A fitted model's guesses for materials that may not exist:

* FeNiCa2Te2 (space group Pmmm, #47): ML-r2SCAN meta-GGA energy of formation -0.86 eV/atom
* SnIn2Cu2 (space group C2/c, #15): ML-r2SCAN meta-GGA energy of formation 0.04 eV/atom
* AuMg electrode on amorphous ZrO2: ML-r2SCAN meta-GGA (remark: a learned potential made the glass; this method failed a lab check) effective work function 3.66 eV
* GaAs0.3125Sb0.6875/InAs0.0625P0.9375 on AlSb(110): ML-HSE06 + spin-orbit coupling (remark: this method failed a lab check) hole barrier from the first layer into the second 0.71 eV
* Nb3Sn on GaN(10-10): ML-r2SCAN meta-GGA interface energy 1.11 J/m²
* tetragonal Zr3GeO8(001) covered by cubic Mg2Ge(110): ML-r2SCAN+rVV10 (remark: this method failed a lab check) work of separation 1.33 J/m²
* silver(I) dichromate (Ag2Cr2O7) (space group Fd-3m, #227): ML-r2SCAN meta-GGA bulk modulus 145 GPa
* SnIrMgCa (space group Cmc21, #36): ML-r2SCAN meta-GGA plasma frequency 3.91 eV